Machine-learning estimates, not calculations

hexagonal ZrNi3(0001) deposited on InSe(0001) (P6_3/mmc) was studied in estimated r²SCAN+rVV10 (remark: this method failed a lab check: work of separation), where its interfacial work of separation equals 1.32 J/m2.

cubic LaH2(110) deposited on tetragonal NbAs(103) was studied in estimated r²SCAN+rVV10, where its interfacial work of separation equals 1.56 J/m2.